Neural-network predictions for possibly hypothetical materials (not calculations):

At the ML-HSE06 + SOC level, the interface of In0.3125Ga0.6875As0.125Sb0.875 with AlSb grown on GaP(001) shows an estimated bandgap of the second layer of 0.541 eV.